According to ML-DFT (r2SCAN), lithium niobite (LiNbO₂) has a mean lattice thermal conductivity with one isotope of each element at 300 K by the Boltzmann equation in r2SCAN of 21 W/(m K). According to ML-r²SCAN+rVV10, triclinic SnAsPS₆ (P1̄, no. 2) has a formation energy of -0.3 eV per atom. According to ML-DFT (r2SCAN), rhombohedral GdLiTe₂ (R3̄m, no. 166) has a mean linear thermal expansion at 300 K of 23 ppm/K. At the ML-DFT (r2SCAN) level, hexagonal Sr₂Sc₁₂Sb₄Pd₃Pt (P6̄2m, no. 189) shows a bulk modulus of 70 GPa. According to ML-r²SCAN+rVV10, a-Si₀.₈₆Ca₀.₁₄O₁.₃₉₉N₀.₃₀₇ (remark: a learned potential made the glass) has a formation energy of -2.6 eV/atom. According to ML-r²SCAN+U, tetragonal Cu₂La₂O₅ (P4₂/m, no. 84) has a mean linear thermal expansion at 300 K of 9 ppm/K. According to ML-r²SCAN+rVV10, tetragonal Fe₂GaCr₃F₁₈ (P4̄m2, no. 115) has an electron effective mass of 10 electron masses. According to ML-DFT (r2SCAN), triclinic K₈CaSi₃Ni₄ (P1, no. 1) has an estimated band gap of 0.0 eV. At the ML-DFT (r2SCAN) level, tetragonal Ru₃Zn₃Ta₂MgHf₃ (P4mm, no. 99) shows a formation energy of -0.4 eV per atom. According to ML-DFT (r2SCAN), the tetragonal SnTiO₃(130) surface (I4, no. 79) has an ionization energy of 5.6 eV. According to ML-r²SCAN+rVV10, averaged at 300 K, monoclinic Cr₂SiTeSe₃O (C2/m, no. 12) has a mean hole mass of 0.9 mₑ. At the ML-r²SCAN+rVV10 level, amorphous 72.6TiO₂–27.4Ta₂O₅ (mol%) (remark: a learned potential made the glass) shows a formation energy of -3.2 eV/atom. According to ML-DD-r²SCANH with spin-orbit coupling, Mg3TiO5 (P21) has an estimated band gap of 6.1 eV. At the ML-DD-RSH-CAM level, magnesium incorporated on the indium sublattice in tetragonal AlInAg₂Se₄ (I4̄, no. 82) (remark: further charges may be stable) shows a transition level above valence band (0/-1) of 0.2 eV. According to ML-r²SCAN with HSE06's shift, amorphous 82.4HfO₂–7Sc₂O₃–10.7GeO₂ (mol%) (remark: a learned potential made the glass; this method failed a lab check) has an estimated Tauc gap of 5.4 eV. At the ML-DFT (r2SCAN) level, tetragonal TeBi₂ (I4/mmm, no. 139) shows a shear modulus of 14 GPa.